Estimates from a network trained on simulations for known or invented materials (not calculations).

Pd (001) in contact with Bi2O3 (010) (bismite structure) | ML-r2SCAN+rVV10 with HSE06 band edges | n-type SBH 1.64 eV
Ta (110) in contact with ThO2 (110) (fluorite structure) | ML-r2SCAN+rVV10 with HSE06 band edges | n-type SBH 1.87 eV